Values estimated by a neural network for materials that may not exist (not first-principles results).

Calculations on Al5 Ca2 Fe5 in Pmmm with ML-r2SCAN yield a shear modulus μ of 63 GPa.
Calculations on Hf2Zr2Cu6SbAu in P4mm with ML-r2SCAN yield a bare plasma frequency ω_pl of 3.06 eV.
With ML-r2SCAN with HSE06's shift, we obtain for a-(Ta2O5)0.545(PbO)0.374(Bi2O3)0.081 (remark: a learned potential made the glass; this method failed a lab check) a predicted Tauc-plot optical bandgap of 4.20 eV.
Calculations on Fe on Zn's site in YZnAsO in P4/nmm (in the growth that favours it most) with ML-r2SCAN with HSE06 band edges (remark: further charges may be stable) yield a defect formation enthalpy with the Fermi energy at midgap of 0.43 eV.
Calculations on Mo3 P6 S20 in C222_1 with ML-r2SCAN+U yield a m_h of 4.9 m0.
Calculations on I4/mmm In(001) on I41/amd TaBO4(110) with ML-r2SCAN+rVV10 with HSE06 band edges (remark: this method failed a lab check) yield an n-SBH of 0.65 eV.
With ML-HSE06, we obtain for the (010) surface of LiWSbO6 in Pbcn (from the bulk band edges) a VBM depth below vacuum of 9.07 eV.
With ML-r2SCAN, we obtain for AlV9S18 in P-3m1 a bare plasma frequency ω_pl of 0.99 eV.
With ML-r2SCAN+rVV10 with HSE06 band edges, we obtain for AgMg(110) on top of rhombohedral trifluoride-structured AlF3(10−10) an n-SBH of 2.34 eV.
With ML-r2SCAN, we obtain for a dilute Ag solute in Mo in Im-3m a solution energy referenced to the solute's elemental chemical potential of 1.98 eV.
Calculations on IrF3(10-14)/LaP(100) with ML-r2SCAN+rVV10 (remark: this method failed a lab check) yield a work of separation W_sep of 2.85 J/m².
With ML-r2SCAN+rVV10, we obtain for C2H5CdN3O5S in P-1 a predicted VBM–CBM gap of 5.00 eV.
With ML-HSE06 with spin–orbit coupling, we obtain for In0.3125Ga0.6875As0.75Sb0.25/In0.8125Al0.1875As0.8125P0.1875 on InAs(001) (remark: this method failed a lab check) a VBO (In0.3125Ga0.6875As0.75Sb0.25 relative to In0.8125Al0.1875As0.8125P0.1875) of 0.44 eV.
With ML-r2SCAN+rVV10, we obtain for As2 Sn1 Sr2 in P2_1/c a m_h of 0.70 m0.
Calculations on a single Ga ↔ Hf site swap in Ga2 Hf7 O6 in C2/m (charge: 0) with ML-r2SCAN yield a total energy change on exchanging the positions of two nearby atoms of 4.62 eV.
With ML-r2SCAN+rVV10, we obtain for TaIr3(110)/Dy2O3(110) (remark: this method failed a lab check) a work of separation W_sep of 2.68 J/m².
Calculations on Co1 Ir3 Ti4 in Pmma with ML-r2SCAN yield a predicted VBM–CBM gap of 0.00 eV.
Calculations on Cu1 In1 Mn1 Ni1 in F-43m with ML-r2SCAN yield a bare plasma frequency ω_pl of 7.06 eV.
Calculations on a single Pd ↔ Ge site swap in Ge1 O8 Pd6 S1 in I4_1/amd (charge: 0) with ML-r2SCAN yield a total energy change on exchanging the positions of two nearby atoms of 4.59 eV.
With ML-QSGW, we obtain for NaBaSnTaO6 in P21 a predicted VBM–CBM gap of 7.24 eV.
With ML-r2SCAN+rVV10, we obtain for Sc(0001) on top of Ga2O3(100) (β-gallia type) (remark: this method failed a lab check) a work of separation W_sep of 2.73 J/m².
With ML-r2SCAN+rVV10 with HSE06 band edges, we obtain for Pt(001) on Y2SiO5(−111) (X2 oxyorthosilicate structure) an n-SBH of 3.81 eV.
Calculations on La3 Sn7 Ti2 in Cmmm with ML-r2SCAN yield a shear modulus μ of 34.6 GPa.
With an ML model of the study of adsorption in HSE06+D4 (starting from r2SCAN's structures), we obtain for a (211) slab of B4 Ca1 Mo1 in Pbam a HSE06-D4 E_ad of S of -3.03 eV.
Calculations on a Cu substitutional on Mg in Mg2 O4 Zr1 in Pbam with ML-r2SCAN with HSE06 band edges (remark: further charges may be stable) yield a transition level ε(+/0) measured from the VBM of 1.30 eV.
Calculations on a-SiO2/a-HfO2 (oxide layer: 75% Mo + 25% Mg) with ML-r2SCAN (remark: a learned potential made the glass; this method failed a lab check; the HfO2 is largely crystalline) yield a V_t shift of -0.246 V.
With ML-HSE06, we obtain for BaCaF4 in I41/amd a predicted VBM–CBM gap of 8.79 eV.
Calculations on β-Ga2O3(100) with a Hf5Si3 overlayer with ML-r2SCAN with HSE06 band edges (remark: this method failed a lab check) yield an n-SBH of 0.12 eV.
With an ML model of a learned potential, we obtain for a-(SiO2)0.568(MgO)0.24(Sc2O3)0.093(TiO2)0.098 a density of 2.72 g/cm3.
With ML-r2SCAN, we obtain for Au7 Zn1 in Fm-3m a resistivity ρ at 300 K of 6.8 μΩ·cm.
With ML-PBEsol, we obtain for a neutral C vacancy in C12 Li13 Zn11 in P1 (μ_C at the C-rich limit) a defect formation enthalpy ΔH_f of 1.52 eV.
With ML-r2SCAN+rVV10, we obtain for Ag1 Cs1 Mg1 S2 in Cmme a m_e* of 0.46 m0.